Estimates, from a fitted model

For each compound: ML-estimated band gap [eV]; ML-estimated bulk modulus K [GPa]
BaHgSnS1.76Se2.24 | 2.44 30
Pr0.8Gd1.2TeO2 | 2.45 79
C2/m Ga1.72Fe0.28O3 | 3.33 200
Al5 Cd8 F1 O15 | 3.40 150
SnSe0.35S0.65 | 1.01 36
InHg4As0.54Br5.46 | 2.32 22
Nd0.95Eu0.05GaGe2O7 | 4.91 130
Sr0.97Ba0.03LiBS3 | 3.59 40